Values estimated by a neural network for possibly hypothetical materials (not calculations)

1. KAlSe2 (I4/mcm): ML-DFT (r2SCAN) hole eff. mass 1.15 m0
2. NpTa3B4O16 (C222): ML-DFT (r2SCAN) hole eff. mass 8.5 m0
3. Cs2Ba3F8 (C2/m): ML-r2SCAN+U hole eff. mass 10.8 m0
4. sodium scandium uranium chloride NaScUCl6 (P-31c): ML-r2SCAN+U hole eff. mass 14.9 m0
5. BaSr(TeO3)2 (P21): ML-r2SCAN+rVV10 hole eff. mass 5.4 m0
6. platinum lead sulfide PtPb3S8 (R-3m): ML-r2SCAN+rVV10 hole eff. mass 1.03 m0
7. francium lithium ytterbium chloride Fr2LiYbCl6 (Fm-3m): ML-r2SCAN+rVV10 hole eff. mass 3.11 m0
8. LiMg6NiO8 (I4/mmm): ML-r2SCAN+U hole eff. mass 1.99 m0
9. BaBiAlSnO6 (F-43m): an ML model of a calculation of effective masses (r2SCAN on HSE06's structure, without spin-orbit coupling) average effective mass of holes 2.03 m0
10. Sr8As5Br (I-4): ML-HSE06 with spin-orbit coupling where it matters, averaged at 300 K, over all directions HSE06 mean hole effective mass m_h* 0.71 m0
11. strontium lead tungsten oxide SrPb2WO6 (P2_1/c): ML-DFT (r2SCAN) hole eff. mass 2.05 m0
12. Cs2NaAu3(CN)6 (P6_3/mmc): ML-DFT (r2SCAN) hole eff. mass 1.45 m0
13. CsZr2(AsO4)3 (P2_1/c): ML-DFT (r2SCAN) hole eff. mass 13.0 m0
14. SrCaAsSeO7 (P2_1): ML-r2SCAN+rVV10 hole eff. mass 9.4 m0
15. iron zirconium fluoride FeZrF5 (C2/c): ML-DFT (r2SCAN) hole eff. mass 26.5 m0
16. C10H8CdN6Co2 (Cmce): ML-r2SCAN+rVV10 hole eff. mass 4.8 m0
17. Cs2LiLa(BO3)2 (Pbcm): ML-DFT (r2SCAN) hole eff. mass 4.6 m0
18. C14H14AgClN4O6 (C2/c): ML-r2SCAN+rVV10 hole eff. mass 9.6 m0
19. ordered Rb0.5Li0.5LaS2 (Cmcm): ML-r2SCAN+rVV10 hole eff. mass 2.17 m0
20. NiGeSb4Pt2S13 (P-31m): ML-r2SCAN+rVV10 hole eff. mass 1.01 m0
21. AgBrCl2 (R-3m): ML-r2SCAN+rVV10 hole eff. mass 1.33 m0
22. magnesium vanadium oxide MgV13O18 (P1): ML-r2SCAN+U hole eff. mass 13.5 m0
23. CrSiIO6 (P4_2nm): ML-r2SCAN+U hole eff. mass 5.5 m0
24. lithium barium hafnium sulfide Li2Ba2HfS5 (C2/m): ML-DFT (r2SCAN) hole eff. mass 0.99 m0